Estimates for ideal, clean interfaces

## P6/mmm TaB2(10-12) on Pnma Ni2Ge(001)
surrogate r2SCAN+rVV10 results
interface separation energy: 4.32 J/m^2

## CuS(0001) (P6_3/mmc)/TaN(11-20) (P-6m2) interface
surrogate r2SCAN+rVV10 results
interface separation energy: 2.59 J/m^2

## PtSe2(0001) (P-3m1)/ZrB2(10-11) (P6/mmm) interface
surrogate r2SCAN+rVV10 results
interface separation energy: 1.19 J/m^2

## Mg(0001) (P6_3/mmc)/SnO(001) (P4/nmm) interface
surrogate r2SCAN+rVV10 results
remark: this method failed a lab check: work of separation
interface separation energy: 0.36 J/m^2

## Mo3Si(111) (Pm-3n)/Cu(100) (Fm-3m) interface
surrogate r2SCAN+rVV10 results
interface separation energy: 3.53 J/m^2

## Li(110) (Im-3m)/Sm2O2Te(103) (I4/mmm) interface
surrogate r2SCAN+rVV10 results
remark: this method failed a lab check: work of separation
interface separation energy: 1.16 J/m^2

## Be(0001) in contact with V-terminated SrVO3(001)
surrogate r2SCAN+rVV10 results
remark: this method has passed no lab check, and failed one on pairs that react
work of interfacial separation per unit area: 1.62 J/m^2

## ZrSiS(001) (P4/nmm)/Fe2O3(0001) (R-3c) interface
surrogate r2SCAN+rVV10 results
remark: this method failed a lab check: work of separation
interface separation energy: 0.62 J/m^2